Estimates from a network trained on simulations for possibly hypothetical materials (not calculations):

crystal	space group	method	electron density of states mass [m_e]
Fr4GeH4F6	C2/m	ML-r2SCAN+rVV10	1.46
monoclinic C4H10CdTi4F6N2	No. 15	ML-r2SCAN+rVV10	10.7
orthorhombic LiCr5Se8	No. 35	ML-r²SCAN	1.75
NaZn2H3Se2O10	C2/m	ML-r²SCAN	0.44